Predictions of a model fitted to DFT for known or invented materials (not simulated directly):

With ML-r²SCAN, we obtain for tetragonal BiGaO3 (space group P4mm) (at 300 K) a median heat-carrier lifetime of 12 ps.
Calculations on monoclinic Tl2ZrTa2WO11 (space group C2/c) with ML-r²SCAN yield a calculated density of 8.4 g/cm^3.
With ML-r²SCAN, we obtain for YCoCu11 (space group C2/m) a lowest plasmon energy of 10 eV.
Calculations on hexagonal Ag2TiF6 (space group P-62m) with ML-r²SCAN yield an estimated E_g^dir (with SOC) of 2.4 eV.
With ML-r²SCAN, we obtain for rhombohedral La4Ag2Zn (space group R-3m) an Im ε_inter at ħω = 3 eV of 8.
Calculations on Al4C2OS (space group I-4) with ML-r²SCAN yield a conduction-band polaron binding energy of 52 meV.
With ML-r²SCAN, we obtain for orthorhombic Ba3Ga5 (space group Cmcm) a dip reflectance of 48 %.
Calculations on monoclinic Sc2HfZr6 (space group C2/m) with ML-r²SCAN yield a SOC-corrected cohesive energy of 5.2 eV/atom.
With ML-r2SCAN shifted to the HSE06 gap with spin–orbit coupling, we obtain for tetragonal ZnPd(CN)4 (space group P4_2/mcm) a lowest photon energy with direct absorption coefficient α_dir ≥ 10 μm⁻¹ of 5.3 eV.
Calculations on amorphous Ga38Si35Fe27 oxide with ML-r2SCAN with HSE06's shift (remark: a learned potential made the glass; this method failed a lab check) yield a n(633 nm) of 1.74.
Calculations on tetragonal Cs5FBr4 (space group I4cm) with ML-r2SCAN+rVV10 yield a crystal binding energy relative to isolated atoms of 3.2 eV/atom.
Calculations on Nb4N3 (space group I4/mmm) with ML-r²SCAN yield an Im ε_inter at ħω = 3 eV of 13.
With ML-r²SCAN, we obtain for RbSr2Ga4Sn3 (space group C2) a bandgap calculated with spin–orbit coupling (SOC) of 0.0 eV.
Calculations on orthorhombic ScRhSi3 (space group Cmmm) with ML-r²SCAN yield a crystal binding energy relative to isolated atoms of 5.4 eV/atom.
With ML-r²SCAN, we obtain for orthorhombic Sc3Ru2Ca9 (space group Immm) a 450 nm reflectance of 50 %.
Calculations on cubic La2HfAl6Cu4Ni4 (space group F-43m) with ML-r²SCAN yield a T_lum (film thickness 10 nm) of 24 %.